Calculated results with some random noise added

crystal & symmetry & system & theory & result \\
\hline
hexagonal gallium nitride & - & In replacing Ga neighboring Sc replacing Ga (In_{Ga}–Sc_{Ga}) & approximate HSE06 hybrid DFT & complex binding energy (> 0 is attractive) for (In_{Ga}–Sc_{Ga})× from In_{Ga}× + Sc_{Ga}× 0.18 eV \\
monoclinic hafnia & P21/c & vacancy on the O sublattice neighboring a H interstitial defect (V_{O}–H_{i}) & approximate HSE06 hybrid DFT & complex binding energy (> 0 is attractive) for (V_{O}–H_{i})••• from V_{O}•• + H_{i}• -0.33 eV \\
low quartz (silica) & - & P replacing Si neighboring a vacancy on the Si sublattice (P_{Si}–V_{Si}) & approximate HSE06 hybrid DFT & complex binding energy (> 0 is attractive) for (P_{Si}–V_{Si})× from P_{Si}• + V_{Si}′ 3.33 eV \\
ordered Hf0.5Zr0.5O2 & Pc & La replacing Zr neighboring N replacing O (La_{Zr}–N_{O}), ordered alloy & approximate HSE06 hybrid DFT & complex binding energy (> 0 is attractive) for (La_{Zr}–N_{O})•• from La_{Zr}′ + N_{O}••• 0.95 eV \\
diamond cubic Si & Fd-3m & Pt on Si's site next to Sb on Si's site & approximate HSE06 hybrid DFT & complex binding energy (> 0 is attractive) for (Pt_{Si}–Sb_{Si})× from Pt_{Si}′ + Sb_{Si}• 0.59 eV \\
alpha-aluminum oxide & R-3c & La replacing Al neighboring La replacing Al (La_{Al}–La_{Al}) & approximate HSE06 hybrid DFT & complex binding energy (> 0 is attractive) for (La_{Al}–La_{Al})• from La_{Al}× + La_{Al}• 0.45 eV \\
3C-SiC & F-43m & interstitial H next to interstitial H & approximate HSE06 hybrid DFT & complex binding energy (> 0 is attractive) for Fermi energy at mid-gap 0.02 eV \\